Estimates for ideal, clean interfaces

Q: What does ML-r²SCAN+rVV10 give for rhombohedral TlBiS2(0001) deposited on rhombohedral TlSbTe2(11-20)?
A: The work of separation is 0.27 J/m².

Task: estimate the ML-r²SCAN+rVV10 result for orthorhombic Ag2BaSnS4(010) deposited on rhombohedral TlSbTe2(01-12).
Answer: work of separation 0.48 J/m²

Q: What does ML-r²SCAN+rVV10 give for cubic LuRh2(110) deposited on tetragonal TaP(103)?
A: The work of separation is 3.7 J/m².

Q: What does ML-r²SCAN+rVV10 give for cubic Co2MnSn(100) deposited on tetragonal Ta2Se(001)?
A: The work of separation is 1.57 J/m².

Q: What does ML-r²SCAN+rVV10 give for tetragonal MoSi2(110) deposited on cubic Al(111)?
A: The work of separation is 2.52 J/m².

Q: What does ML-r²SCAN+rVV10 give for P-3m1 SrMg2As2(0001) on I4/mmm Bi2O2Se(103)?
A: The work of separation is 1.06 J/m².

Task: estimate the ML-r²SCAN+rVV10 result for monoclinic MoTe2(001) deposited on cubic KH(110) (remark: this method failed a lab check: work of separation).
Answer: work of separation 0.31 J/m²

Q: What does ML-r²SCAN+rVV10 give for orthorhombic Ti9Se2(100) deposited on cubic Mo(100)?
A: The work of separation is 5.44 J/m².

Q: What does ML-r²SCAN+rVV10 give for cubic YPt3(100) deposited on cubic FeSi(110) (remark: this method failed a lab check: work of separation)?
A: The work of separation is 4.36 J/m².

Task: estimate the ML-r²SCAN+rVV10 result for Fd-3m Pd13Te3(100) on P-6m2 WN(10-10).
Answer: work of separation 1.8 J/m²

Q: What does ML-r²SCAN+rVV10 give for cubic TlBr(110) deposited on cubic KZnF3(110)?
A: The work of separation is 0.64 J/m².

Task: estimate the ML-r²SCAN+rVV10 result for orthorhombic LaRh(010) deposited on cubic CsPbF3(110) (remark: this method failed a lab check: work of separation).
Answer: work of separation 1.09 J/m²

Q: What does ML-r²SCAN+rVV10 give for P-6m2 TaN(10-11) on Fm-3m ThO2(111) (remark: this method failed a lab check: work of separation)?
A: The work of separation is 1.96 J/m².

Task: estimate the ML-r²SCAN+rVV10 result for Pm-3n Nb3Ge(100) on P-3m1 CaMg2As2(0001) (remark: this method failed a lab check: work of separation).
Answer: work of separation 1.84 J/m²

Task: estimate the ML-r²SCAN+rVV10 result for cubic SrPd2(100) deposited on cubic SrF2(110) (remark: this method failed a lab check: work of separation).
Answer: work of separation 0.78 J/m²

Task: estimate the ML-r²SCAN+rVV10 result for Pm-3m NdZn(100) on P42/mnm CrO2(100).
Answer: work of separation 3.81 J/m²

Task: estimate the ML-r²SCAN+rVV10 result for orthorhombic Nb3B4(001) deposited on monoclinic HfSe3(001) (remark: this method failed a lab check: work of separation).
Answer: work of separation 2.73 J/m²

Q: What does ML-r²SCAN+rVV10 give for orthorhombic Bi2SiO5(100) deposited on monoclinic AlGa3N4(010) [wurtzite (11-20)]?
A: The work of separation is 2.9 J/m².

Task: estimate the ML-r²SCAN+rVV10 result for hexagonal LiPd(10-11) deposited on cubic Cu(100).
Answer: work of separation 2.73 J/m²

Q: What does ML-r²SCAN+rVV10 give for I4/mcm Ir3Si(001) on Pm-3m CuAu3(100)?
A: The work of separation is 3.74 J/m².

Task: estimate the ML-r²SCAN+rVV10 result for cubic YPt3(110) deposited on tetragonal CuGaSe2(110) (remark: this method failed a lab check: work of separation).
Answer: work of separation 2.14 J/m²

Task: estimate the ML-r²SCAN+rVV10 result for tetragonal In(101) deposited on hexagonal GaN(0001)A (remark: this method failed a lab check: work of separation).
Answer: work of separation 2.37 J/m²

Task: estimate the ML-r²SCAN+rVV10 result for cubic TiC(100) deposited on trigonal CaIr2P2(10-10) (remark: this method failed a lab check: work of separation).
Answer: work of separation 1.71 J/m²

Task: estimate the ML-r²SCAN+rVV10 result for orthorhombic BaI2(001) deposited on orthorhombic Ca3VN3(001).
Answer: work of separation 0.71 J/m²

Task: estimate the ML-r²SCAN+rVV10 result for Pm-3m PrMg(111) on P-3m1 CaMg2Bi2(0001) (remark: this method failed a lab check: work of separation).
Answer: work of separation 1.42 J/m²

Q: What does ML-r²SCAN+rVV10 give for cubic GaP(110) deposited on cubic YNiSb(110)?
A: The work of separation is 1.48 J/m².

Q: What does ML-r²SCAN+rVV10 give for cubic CoAl2O4(100) deposited on orthorhombic BaH2(100)?
A: The work of separation is 2.11 J/m².

Q: What does ML-r²SCAN+rVV10 give for the Pt(111)/Ti-terminated 211 MAX-type Ti2SnC(0001) interface (remark: this method has passed no lab check, and failed one on pairs that react)?
A: The work of separation is 6.09 J/m².

Task: estimate the ML-r²SCAN+rVV10 result for rhombohedral Bi4Se3(0001) deposited on hexagonal MnAs(10-10).
Answer: work of separation 0.54 J/m²

Task: estimate the ML-r²SCAN+rVV10 result for Pnma Sr2Si(010) on P3121 GaPO4(0001).
Answer: work of separation 2.78 J/m²

Task: estimate the ML-r²SCAN+rVV10 result for P63mc InN(10-10) on Pnma Mg2SiO4(100).
Answer: work of separation 1.63 J/m²

Q: What does ML-r²SCAN+rVV10 give for tetragonal MgGeP2(110) deposited on tetragonal HfSiO4(101)?
A: The work of separation is 1.21 J/m².